Surrogate-model predictions

Formula & Space group & Case & Theory & Result \\
\hline
MgO & Fm-3m & interstitial Au in charge state +3, rock-salt & ML-predicted r2SCAN & energy barrier for diffusion (excluding formation) 1.51 eV \\
La2O3 & P-3m1 & interstitial Si with charge +2, hexagonal & ML-predicted r2SCAN & diffusion barrier 1.7 eV \\
YOF & R-3m & Au migration by the interstitial mechanism, rhombohedral, charge -1 & ML-predicted r2SCAN & activation energy for migration 1.41 eV \\
Al2O3 & - & vacancy-assisted Cd on Al sites (with V_Al) [-4], corundum & ML-predicted r2SCAN & rate-limiting migration barrier 2.39 eV \\
rhombohedral LiTaO3 & - & -1 state of interstitially diffusing I & ML-estimated r2SCAN & diffusion barrier 1.2 eV \\
ZrSiO4 & I41/amd & vanadium migration by the interstitial mechanism, zircon-type, charge +5 & surrogate HSE & migration barrier 0.97 eV \\
CdTe & F-43m & F_Te with a neighbouring V_Te with charge +1, zinc-blende & estimated r2SCAN & rate-limiting migration barrier 1.63 eV \\
anatase TiO2 & - & Te on O moving with a neighbouring V_O carrying total charge +2 & ML-HSE06 & diffusion barrier 2.45 eV \\